Neural-network predictions for known or invented materials (not simulated directly)

According to ML-r2SCAN+rVV10, RbKPtP₂ [Cmcm, orthorhombic] has a hole effective mass of 0.5 m_0.
According to ML-r2SCAN+U, BaMn(SeO₄)₂ [R3̄, rhombohedral] has a hole effective mass of 7 m_0.